# Output of a DFT surrogate (not first-principles results)

Crystal, Functional, Remark, Result
NaSbO3/Na0.5Ag0.5Nb0.75Sb0.25O3 interface on GdScO3(001), an ML model of a dielectric-dependent hybrid + spin-orbit coupling, this method failed a lab check, ΔEc (Na0.5Ag0.5Nb0.75Sb0.25O3 relative to NaSbO3) 0.86 eV
CaZr0.5Sn0.5O3/YLuO3 interface on SrTiO3(001), an ML model of a dielectric-dependent hybrid + spin-orbit coupling, this method failed a lab check, ΔEc (YLuO3 relative to CaZr0.5Sn0.5O3) 0.77 eV